{"compound": "ordered Ca₃AsSe₁.₅S₀.₅", "space_group": "#2", "method": "ML-r2SCAN meta-GGA", "effective mass of holes [m₀]": 0.96}
{"compound": "Na2LaScTe4", "space_group": "P2/m", "method": "ML-r²SCAN+rVV10", "effective mass of holes [m₀]": 0.61}
{"compound": "Rb3Ba2LaY2HgS11", "space_group": "P-1", "method": "ML-r²SCAN+rVV10", "effective mass of holes [m₀]": 2.48}
{"compound": "Fe₁₁O₁₆", "space_group": "#9", "method": "ML-r²SCAN+U", "effective mass of holes [m₀]": 9.3}